# Output of a DFT surrogate for possibly hypothetical materials

ML-GW (G₀W₀@r2SCAN) gives CsHf₂Br₉ (P2/c) an estimated band-gap energy of 5.49 eV.